Estimated by a model fitted to DFT

At the estimated hybrid DFT (HSE06) level, Sb migration by the interstitial mechanism in CaF2 (Fm-3m) (fluorite-type, charge +3) shows a migration barrier of 1.92 eV.
At the ML-predicted hybrid DFT (HSE06) level, the manganese–fluorine complex (Mn(i)–F(O)) in cubic Y2O3 (Ia-3) shows a binding energy (positive if they attract) (F_O(-1) + Mn_i(-1) → F_O–Mn_i(-2)) of 0.4 eV.
At the ML-estimated DFT (r2SCAN) level, nickel interstitial migration in rhombohedral TaLiO3 (singly positive) shows a migration barrier of 1.17 eV.
According to estimated hybrid DFT (HSE06), As on N's site next to W on Al's site in wurtzite AlN (P63mc) (remark: shallow levels aren't counted) has a transition level above valence band (+2/+1) of 2.48 eV.
According to ML-estimated hybrid DFT (HSE06), the carbon–chlorine complex (C(i)–Cl(C)) in cubic diamond (C) has a binding energy (positive if they attract) (Cl_C(0) + C_i(-1) → Cl_C–C_i(-1)) of 6.47 eV.
At the surrogate hybrid DFT (HSE06) level, Sc on Ga's site next to interstitial Ni in wurtzite GaN (P63mc) (remark: shallow levels aren't counted) shows a transition level above valence band (+2/+1) of 0.84 eV.
According to ML-hybrid DFT (HSE06), the titanium–aluminum complex (TiMg–AlMg) in periclase (MgO) has a binding energy (positive if they attract) (Al_Mg(+1) + Ti_Mg(0) + e⁻ → Al_Mg–Ti_Mg(0)) of 0.14 eV.
According to estimated hybrid DFT (HSE06), Y migration by the interstitial mechanism in GeO2 (P3121) (α-quartz, charge +1) has a migration barrier of 1.28 eV.
According to estimated hybrid DFT (HSE06), the sulfur–phosphorus complex (SO–PSi) in α-quartz SiO2 has a binding energy (positive if they attract) (between neutral defects) of 0.74 eV.
According to estimated hybrid DFT (HSE06), the zinc–calcium complex (ZnZr–CaSi) in zircon (ZrSiO4) (remark: shallow levels aren't counted) has a transition level above valence band (+1/0) of 0.65 eV.
According to surrogate hybrid DFT (HSE06), the copper–beryllium complex (Cu(i)–Be(i)) in monoclinic ZrO2 (remark: shallow levels aren't counted) has a transition level above valence band (+5/+4) of 0.26 eV.
At the estimated hybrid DFT (HSE06) level, the scandium–arsenic complex (ScGa–AsGa) in zinc-blende GaAs (F-43m) shows a binding energy (positive if they attract) (As_Ga(+1) + Sc_Ga(0) → As_Ga–Sc_Ga(+1)) of 0.05 eV.
According to surrogate hybrid DFT (HSE06), the oxygen–fluorine complex (OSe–FSe) in zinc-blende ZnSe (remark: shallow levels aren't counted) has a transition level above valence band (+1/-1) of 2.26 eV.
According to ML-predicted hybrid DFT (HSE06), the niobium–lithium complex (NbAl–LiAl) in α-Al2O3 (R-3c) has a binding energy (positive if they attract) (between neutral defects) of 8.33 eV.
According to surrogate hybrid DFT (HSE06), the phosphorus–lithium complex (PO–LiZn) in zincite (ZnO) has a binding energy (positive if they attract) (between neutral defects) of 1.9 eV.
At the ML-hybrid DFT (HSE06) level, the scandium–lanthanum complex (ScHf–LaZr) in ZrHfO4 (Pc) (ordered alloy structure) (remark: shallow levels aren't counted) shows a transition level above valence band (0/-2) of 1.26 eV.